Y3AlO3N2 in Pmmm | ML-r2SCAN | average volume per atom: 12.9 Å3/atom
Sr5La5Y6Si4 in P4/mbm | ML-r2SCAN | reflectivity at the dip wavelength: 45.1 %
Cmc21 strontium pyroniobate (010) deposited on F-43m zinc selenide (110) | ML-r2SCAN+rVV10 | shortest interatomic distance across the interface: 2.10 Å
RhP in Pnma | ML-r2SCAN+rVV10 | cohesive energy (E_coh): 5.32 eV per atom